Surrogate-model predictions for possibly hypothetical materials

Formula; Symmetry; System; Method; Remark; Result
tetragonal Hf₈Zr₄Ti₂Zn₁₀In₃; I4/mmm; -; ML-r2SCAN; -; plasma energy ħω_p 2.21 eV
GaAs₁₋ₓSbₓ (x = 0.0625)/In₀.₁₈₇₅Al₀.₆₈₇₅Ga₀.₁₂₅As on InP(001); -; -; ML-HSE06 + SOC; this method failed a lab check; conduction band step from GaAs₀.₉₃₇₅Sb₀.₀₆₂₅ to In₀.₁₈₇₅Al₀.₆₈₇₅Ga₀.₁₂₅As 0.59 eV
Cu6Zn5Al; Cmmm; -; ML-r2SCAN; -; plasma energy ħω_p 8.71 eV
hexagonal Co₃Ga₂Al intermetallic; P6/mmm; (0001) surface plane; ML-r2SCAN; -; ΔE_H* (r2SCAN) -0.83 eV
Sr6SeS5; C2/m; S vacancy; ML-DD-RSH-CAM; further charges may be stable; donor level (1+/0) above Ev 3.34 eV
Y2GeS; I41/amd; -; ML-r2SCAN, quasi-harmonic to first order; -; average linear CTE at 300 K (r2SCAN) 10.7 ×10⁻⁶ K⁻¹
cubic CsH (100) on a cubic ScPdSb (110) substrate; -; -; ML-r2SCAN+rVV10 with HSE06 band edges; -; valence band step from ScPdSb to CsH -2.57 eV
Tm2S3; P2/m; F on S's site; ML-r2SCAN+rVV10 with HSE06 band edges; "further charges may be stable; 4f levels left out"; acceptor level (0/1-) above Ev 2.54 eV
monoclinic Al₃Si₃₃BC₃₆; Cm; -; ML-HSE06; -; estimated bandgap 2.94 eV
orthorhombic hafnium gallium carbide Hf₄GaC₂; Cmcm; migration of the gallium vacancy, path: the easiest; ML-r2SCAN on a learned potential's paths; -; E_mig 2.21 eV
rhombohedral potassium lithium titanium fluoride KLi₃Ti₂F₁₂; R3̄c; -; ML-r2SCAN; without LO-TO splitting; highest optical phonon frequency at Γ 686 cm-1
cubic SrTiO₃ (100) on a hexagonal MoTe₂ (0001) substrate; -; -; ML-r2SCAN+rVV10 with HSE06 band edges; -; valence band step from MoTe₂ to SrTiO₃ -1.54 eV
tetragonal copper aluminum bismuth selenide CuAl₃Bi₂Se₂; P4̄m2; -; an ML model of an optimally tuned hybrid with spin-orbit coupling; -; estimated bandgap 0.71 eV
amorphous Si37In22Te41; -; -; ML-r2SCAN with HSE06's shift; "a learned potential made the glass; this method failed a lab check"; estimated Tauc optical gap 0.65 eV
Pd2As2O7; C2/c; -; ML-r2SCAN; -; bulk modulus K 49.7 GPa
orthorhombic TaInBPF; Pmmm; -; ML-r2SCAN; -; estimated bandgap 0.00 eV